Rough figures, taken from calculations and perturbed at random.

The approximate r2SCAN+rVV10 with HSE06 band edges result for the ΔE_v (BiOI relative to Gd3BiO3) of the BiOI (001)/Gd3BiO3 (100) heterojunction (remark: 4f levels left out) is about -3.02 eV.
Modelling HfSSe on SnS (remark: this method failed a lab check: barrier for holes) with approximate r2SCAN+rVV10 with HSE06 band edges, one finds that the ΔE_v (SnS relative to HfSSe) is 1.0 eV.
The approximate DFT-r2SCAN prediction for the E(solute at interface) − E(solute in bulk Si0.25Ge0.75) of substitutional Ga on Ge or Si sites at the Ge/Si0.25Ge0.75(001) interface (areal density 1.59 × 10¹⁴ cm⁻²) (remark: the alloy is an ordered stand-in) is -0.08 eV.
Modelling Ge on Si's site next to S on Si's site in diamond cubic Si (Fd-3m) with approximate DFT-HSE06, one finds that the binding energy E_b for Ge_Si^× + S_Si^× -> (Ge_Si-S_Si)^× (energy cost of separating the pair) is 0.1 eV.
Q: What is the approximate DFT-r2SCAN acceptor level (0/-) above E_v for the C_Si–Al_Si pair in β-Si3N4? A: about 1.3 eV.
Within approximate r2SCAN with HSE06 band edges, the Φ_Bn for a TiAl/H-terminated diamond (001) stack (remark: this method failed its lab check) comes to about 3.53 eV.
We consider N on Si's site next to Se on Si's site in diamond cubic Si (Fd-3m), for which the approximate DFT-HSE06 binding energy E_b for E_F at the CBM (energy cost of separating the pair) is 2.0 eV.
The ΔE_c (Al0.8125Ga0.1875P0.875Sb0.125 relative to Ge) that approximate HSE06 with spin–orbit coupling assigns to the interface of Ge with Al0.8125Ga0.1875P0.875Sb0.125, (110) orientation, at the in-plane lattice constant of Ge (remark: this method failed a lab check: barrier for electrons) is 0.1 eV.
The electron barrier height shift obtained with approximate r2SCAN (VASP, relaxed) for B substituting for Si in plane 5 (site 4, 4 Si neighbors) at the a-Ti0.33Si0.67/Si interface, sample 4 is about 1.14 eV.
If approximate DFT-r2SCAN is used for antimony substituted for arsenic at the interface of AlAs grown on GaAs(001) (areal density 1.56 × 10¹⁴ cm⁻²), the resulting partitioning energy (bulk AlAs minus bulk GaAs) is 0.22 eV.
Question: For Ti-vacancy-assisted migration of Ti-site Sn in anatase TiO2 (I41/amd, tetragonal, q=-4) (remark: The r2SCAN search in 96 sites also met a path whose top is at only about 2.1 eV), what is the 3D migration energy barrier E_m in approximate DFT-HSE06? Answer: 2.6 eV.
Approximate DFT-HSE06 puts the site energy w.r.t. the main interface site (substitutional, bulk-like Si) for Tl in place of Si at the interface of GaP on Si(001) (1.69×10¹⁴ per cm²) at 0.7 eV.
